Learned estimates of DFT results (not first-principles results).

Within ML-r²SCAN+rVV10, cubic BaSe(100) grown on cubic SrZrO3(100) (remark: this method failed a lab check) is found to have a work of separation of 0.9 J/m².
Fm-3m Pd(111) on I4mm Pb2ZrTiO6(110) [perovskite (100)] was studied in ML-r²SCAN+rVV10 (remark: this method failed a lab check), where its work of separation equals 1.5 J/m².
Within ML-r²SCAN+rVV10, P4/mmm CoPt(100) on R-3c LaAlO3(0001) (remark: this method failed a lab check) is found to have a work of separation of 1.5 J/m².
Within ML-r²SCAN+rVV10, C2/m CuAl(001) on Ama2 Sr2GeSe4(010) (remark: this method failed a lab check) is found to have a work of separation of 1.0 J/m².
Within ML-r²SCAN+rVV10, cubic SrTl(100) grown on rhombohedral B13C2(01-12) (remark: this method failed a lab check) is found to have a work of separation of 2.6 J/m².
orthorhombic AuSn4(110) grown on rhombohedral LaSb5O12(10-11) was studied in ML-r²SCAN+rVV10 (remark: this method failed a lab check), where its work of separation equals 1.0 J/m².
Within ML-r²SCAN+rVV10, orthorhombic InS(010) grown on trigonal SiO2(10-11), lattice match 2 (remark: this method failed a lab check) is found to have a work of separation of 1.9 J/m².
δ-NbN(100) grown on trigonal SnSe2(0001) was studied in ML-r²SCAN+rVV10 (remark: this method failed a lab check), where its work of separation equals 1.4 J/m².
Within ML-r²SCAN+rVV10, NaTl-type LiGa(110) grown on hexagonal AlN(11-20), lattice match 2 (remark: this method failed a lab check) is found to have a work of separation of 1.3 J/m².
tetragonal CaO2(001) grown on cubic Ge(110) was studied in ML-r²SCAN+rVV10 (remark: this method failed a lab check), where its work of separation equals 1.8 J/m².
rhombohedral LiPb(11-20) grown on cubic Lu2O3(100), lattice match 3 was studied in ML-r²SCAN+rVV10 (remark: this method failed a lab check), where its work of separation equals 1.5 J/m².
I4mm BaSrTi2O6(110) [perovskite (100)] on F-43m GaAs(100) was studied in ML-r²SCAN+rVV10 (remark: this method failed a lab check), where its work of separation equals 1.3 J/m².